# A fitted model's guesses for possibly hypothetical materials (not simulated directly)

1. orthorhombic YMgMn2Al10Cu2 [Cmmm]: ML-r2SCAN θ_D 513 K